- sodium(110)/lithium oxide (111) interface: ML-r2SCAN+rVV10 (remark: this method failed a lab check) work of separation 0.2 J/m²
- Cu3Au(111) on MgGa2O4(001) (spinel structure): ML-r2SCAN+rVV10 (remark: this method failed a lab check) work of separation 0.8 J/m²
- CuPd(110)/Mo-terminated molybdenum diboride (0001) interface: ML-r2SCAN+rVV10 (remark: this method failed a lab check) work of separation 4.5 J/m²
- Au(111) on YOF(0001) (rhombohedral oxyfluoride structure): ML-r2SCAN+rVV10 (remark: this method failed a lab check) work of separation 0.4 J/m²
- ruthenium(0001)/ditungsten carbide (101) interface: ML-r2SCAN+rVV10 (remark: this method failed a lab check) work of separation 4.7 J/m²
- aluminum(001)/molybdenum dioxide (−101) interface: ML-r2SCAN+rVV10 (remark: this method failed a lab check) work of separation 2.0 J/m²
- CuZn(110) on SrSnO3(001) (orthorhombic perovskite structure): ML-r2SCAN+rVV10 (remark: this method failed a lab check) work of separation 1.4 J/m²
- nickel(111)/vanadium carbide (110) interface: ML-r2SCAN+rVV10 (remark: this method failed a lab check) work of separation 4.8 J/m²
- zinc(0001)/Sr-terminated strontium zirconate (101) interface: ML-r2SCAN+rVV10 (remark: this method failed a lab check) work of separation 0.9 J/m²
- cerium(111)/β-gallia-structured alumina(100) interface: ML-r2SCAN+rVV10 (remark: this method failed a lab check) work of separation 0.8 J/m²
- cobalt(0001)/palladium silicide (0001) interface: ML-r2SCAN+rVV10 (remark: this method failed a lab check) work of separation 3.3 J/m²
- molybdenum(110)/rhodium silicide (110) interface: ML-r2SCAN+rVV10 (remark: this method failed a lab check) work of separation 4.1 J/m²
- strontium(111)/ditantalum boride (101) interface: ML-r2SCAN+rVV10 (remark: this method failed a lab check) work of separation 2.0 J/m²
- cadmium(0001)/TiO2-terminated strontium titanate (001) interface: ML-r2SCAN+rVV10 (remark: this method failed a lab check) work of separation 0.7 J/m²
- lead(111)/platinum silicide (111) interface: ML-r2SCAN+rVV10 (remark: this method failed a lab check) work of separation 1.4 J/m²
- titanium nitride (001)/niobium monoboride (010) interface: ML-r2SCAN+rVV10 (remark: this method failed a lab check) work of separation 2.8 J/m²
- Rh(001) on Li3PO4(010) (lithiophosphate structure): ML-r2SCAN+rVV10 (remark: this method failed a lab check) work of separation 0.8 J/m²
- strontium(111)/magnesium tungstate (010) interface: ML-r2SCAN+rVV10 (remark: this method failed a lab check) work of separation 1.2 J/m²
- niobium(110)/magnesium orthosilicate (100) interface: ML-r2SCAN+rVV10 (remark: this method failed a lab check) work of separation 1.2 J/m²
- cadmium(0001)/BaO-terminated barium titanate (001) interface: ML-r2SCAN+rVV10 (remark: this method failed a lab check) work of separation 0.5 J/m²
- Pt3Sn(111)/palladium silicide (11−21) interface: ML-r2SCAN+rVV10 (remark: this method failed a lab check) work of separation 3.0 J/m²
- CuPd(110)/ZrO2-terminated barium zirconate (001) interface: ML-r2SCAN+rVV10 (remark: this method failed a lab check) work of separation 1.3 J/m²
- Ga(010) on Al2O3(100) (β-gallia structure): ML-r2SCAN+rVV10 (remark: this method failed a lab check) work of separation 0.3 J/m²
- nickel(001)/dimolybdenum nitride (001) interface: ML-r2SCAN+rVV10 (remark: this method failed a lab check) work of separation 3.9 J/m²
- cobalt aluminide (110)/zinc metatitanate (0001) interface: ML-r2SCAN+rVV10 (remark: this method failed a lab check) work of separation 1.2 J/m²
- calcium(001)/Ti-terminated lead titanate (100) interface: ML-r2SCAN+rVV10 (remark: this method failed a lab check) work of separation 2.1 J/m²
- RuAl(110) on NiSi(210) (MnP structure): ML-r2SCAN+rVV10 (remark: this method failed a lab check) work of separation 3.6 J/m²
- Pd(111) on ZrN(001) (rock salt structure): ML-r2SCAN+rVV10 (remark: this method failed a lab check) work of separation 3.6 J/m²
- Os(0001) on NaF(001) (rock salt structure): ML-r2SCAN+rVV10 (remark: this method failed a lab check) work of separation 0.4 J/m²
- aluminum(111)/titanium nitride (001) interface: ML-r2SCAN+rVV10 (remark: this method failed a lab check) work of separation 1.4 J/m²
- potassium(110)/lithium fluoride (001) interface: ML-r2SCAN+rVV10 (remark: this method failed a lab check) work of separation 0.2 J/m²
- Al(111) on SnO2-ended BaSnO3(001) (cubic perovskite structure): ML-r2SCAN+rVV10 (remark: this method failed a lab check) work of separation 1.9 J/m²